Estimates, from a fitted model

Each compound, then its ML-estimated energy gap [electron-volts]
AgGaS4Zn2 is 2.81
CsErSi0.95Sn0.05S4 is 3.44
Ag5Cl5PdS is 1.65
Ba1.6934Sr0.0706H2.529I is 3.07
Ga2Na2S6Si is 3.64
K4Mo0.17W0.83C3O11 is 3.69
Cl3KO13V2 [Ima2, #46] is 2.79
Na2CoSe1.8S0.2 is 1.55
InCuSe0.68S1.32 is 1.27
Br4C2N4Sn is 3.23
Sb2Se3Sn2Te2 is 0.60
Mg3Sb1.9Bi0.1 is 0.67
Y4CrSbS9 is 1.27
Cs0.97Rb0.03SnI3 is 1.33
Ca0.94Zn0.06HfGe2O7 is 5.49
Ru0.85Co0.15Se1.95 is 0.61
COTe is 3.75
CuInLa3Se7 is 1.82
BiI0.79Br0.21 [C2/m] is 0.19
Ca11O31Ti10 is 3.37
Al7Ca2Cu3Ga9S29 is 2.96
RuO0.3S1.7 is 1.35
CaFeTeO is 1.63
Mg0.97Ca0.03Nb2O6 is 4.15
Zr0.7Ti0.3S3 [P2_1/m, #11] is 1.54
Yb2HgS4 is 2.12
NaGdS1.6Se0.4 is 3.43
Ca2CuF2O2 is 2.21
AgCl2InS [Cmcm, #63] is 2.48
GaAs0.14P0.86 is 2.12
NiZrO0.7S2.3 is 1.11
ordered Al0.5In0.5As is 1.56